ML-HSE06 predicts that As<sub>S</sub> in ordered Hg<sub>0.5</sub>Cd<sub>0.5</sub>S [Pna2<sub>1</sub>, orthorhombic] (remark: further charges may be stable) has a (0/+) defect level above the top of the valence band of 0.51 eV.